Machine-learning estimates for real and hypothetical materials (not calculations).

We ran ML-r²SCAN on a neutral O vacancy in Ba3Sr3ScTaTi4O18 (P2) (O-rich) and found that its ΔEf is 5.3 eV.

When a neutral K-site vacancy in potassium aluminum selenide KAlSe2 (I4/mcm) (K-rich) is calculated with ML-r2SCAN+rVV10, the ΔEf is 4.1 eV.

When a neutral O-site vacancy in iron metagermanate (P2/m) (O-rich) is calculated with ML-r2SCAN+U, the ΔEf is 3.6 eV.

We ran ML-r2SCAN+U on a neutral Ba-site vacancy in barium radium oxide BaRa2O4 (P21/c) (Ba-rich) and found that its ΔEf is 6.7 eV.

We ran ML-r²SCAN on a neutral Mg-site vacancy in Mg-Ga compound Mg3Ga2 (Immm) (Mg-rich) and found that its ΔEf is 0.6 eV.

We ran ML-r²SCAN on a neutral N-site vacancy in Au3AsN4 (I-42m) (N-rich) and found that its ΔEf is -0.3 eV.

When a neutral Pt-site vacancy in Al-Ir-Pt-Au compound Al5IrPt7Au (P63/mmc) (Pt-rich) is calculated with ML-r²SCAN, the ΔEf is 1.3 eV.

When a neutral In-site vacancy in palladium indium arsenide Pd5InAs (P4/mmm) (In-rich) is calculated with ML-r²SCAN, the ΔEf is 3.4 eV.

When a neutral Mg-site vacancy in Ca-Mg compound Ca3Mg2 (P4/mbm) (Mg-rich) is calculated with ML-r²SCAN, the ΔEf is 0.6 eV.

When a neutral U-site vacancy in U2O2Cl5 (Cmmm) (U-rich) is calculated with ML-r²SCAN, the ΔEf is 9.8 eV.

We ran ML-r²SCAN on a neutral Ac-site vacancy in actinium nickel silicide AcNi2Si2 (C2/c) (Ac-rich) and found that its ΔEf is 4.2 eV.

When a neutral Sr vacancy in SrY4AgAlBi (Fmmm) (Sr-rich) is calculated with ML-r²SCAN, the ΔEf is 1.6 eV.